formula & theory & remark & static dielectric constant \\
\hline
amorphous Sn83Sc12Mg5 oxide & ML-r2SCAN & a learned potential made the glass & 15 \\